Estimated by a model fitted to DFT

{"formula": "wurtzite GaN", "sg": "P63mc", "case": "K atom occupying a Ga site paired with a F_i interstitial", "xc": "ML-predicted HSE06", "fixed-charge binding energy for K_Ga(-2) + F_i(-1) → K_Ga–F_i(-3) [eV]": -0.09}
{"formula": "HfZrO4", "sg": "Pc", "case": "single As atom replacing Hf next to P occupying one O site, an ordered alloy", "xc": "surrogate HSE06", "reaction energy gain for As_Hf(+1) + P_O(+1) → As_Hf–P_O(+2) [eV]": 1.69}
{"formula": "monoclinic HfO2", "case": "one Cu atom in place of a host Hf atom immediately neighbouring substitutional Ba on the Hf site", "xc": "ML-estimated HSE06", "binding energy of the pair in charge state -5 [eV]": -0.5}
{"formula": "α-Al2O3", "case": "Li_Al-C_i pair", "xc": "ML-estimated HSE06", "remark": "shallow levels aren't counted", "ε(+3/+2) above the valence band maximum [eV]": 0.59}